{"formula": "rhombohedral CaY2ZrO6", "sg": "R3", "case": "Ta replacing Zr, in the growth that favours it most", "xc": "ML-r2SCAN with HSE06 band edges", "remark": "further charges may be stable", "formation energy with the Fermi level at midgap [eV]": -0.95}
{"formula": "triclinic CuZn3RbS5", "sg": "P1", "case": "Zn vacancy, in the growth that favours it most", "xc": "ML-r2SCAN with HSE06 band edges", "remark": "further charges may be stable", "formation energy with the Fermi level at midgap [eV]": 1.19}
{"formula": "Li7V5S12", "sg": "P-1", "case": "S on Li's site, in the growth that favours it most", "xc": "ML-r2SCAN+rVV10 with HSE06 band edges", "remark": "further charges may be stable", "formation energy with the Fermi level at midgap [eV]": 1.38}
{"formula": "CdSiAsN", "sg": "Cc", "case": "In on Cd's site, in the growth that favours it most", "xc": "ML-r2SCAN with HSE06 band edges", "remark": "further charges may be stable", "formation energy with the Fermi level at midgap [eV]": 0.34}